Surrogate-model predictions (not first-principles results):

1. Y-Mg-Pt-Ga compound YMgPtGa (F-43m): ML-r2SCAN permittivity at 633 nm (ε2) 8.1